Estimated by a model fitted to DFT

film of CuTe(001) (Pmmn) on ScAlCO(01-12) (R-3m); estimated r²SCAN+rVV10 (remark: this method failed a lab check: work of separation); ideal work of separation (W_sep) 0.5 J/m^2
P4/mmm FeNi(101) on I4/mmm In(001); estimated r²SCAN+rVV10; ideal work of separation (W_sep) 2.28 J/m^2
film of Ag3Sn(001) (Pmmn) on Cs2HgO2(110) (I4/mmm); estimated r²SCAN+rVV10 (remark: this method failed a lab check: work of separation); ideal work of separation (W_sep) 0.63 J/m^2
film of PdCoO2(01-12) (R-3m) on Cr2AlC(10-10) (P63/mmc); estimated r²SCAN+rVV10; ideal work of separation (W_sep) 2.54 J/m^2
I41/amd Mo2N(101) on Fm-3m Ag(110); estimated r²SCAN+rVV10; ideal work of separation (W_sep) 2.8 J/m^2
film of VIr3(111) (Pm-3m) on CdTe(111)B (F-43m); estimated r²SCAN+rVV10 (remark: this method failed a lab check: work of separation); ideal work of separation (W_sep) 1.93 J/m^2
Pm-3m LaMg(110) on P6322 Ni3N(10-11); estimated r²SCAN+rVV10; ideal work of separation (W_sep) 3.47 J/m^2
film of SrTl(110) (Pm-3m) on Ti2AlC(0001) (P63/mmc); estimated r²SCAN+rVV10; ideal work of separation (W_sep) 2.31 J/m^2
Sn(100)/Ti-terminated TiB2(0001); estimated r²SCAN+rVV10 (remark: this method has passed no lab check, and failed one on pairs that react); separation work 3.61 J/m^2
film of CoPt(100) (P4/mmm) on Sb(0001) (R-3m); estimated r²SCAN+rVV10; ideal work of separation (W_sep) 2.19 J/m^2
C2/m TaTe2(20-1) on I4/mmm NbPd3(101); estimated r²SCAN+rVV10; ideal work of separation (W_sep) 2.15 J/m^2
P-3m1 PtSe2(0001) on P63/mcm Hf5Ge3(10-10); estimated r²SCAN+rVV10; ideal work of separation (W_sep) 2.28 J/m^2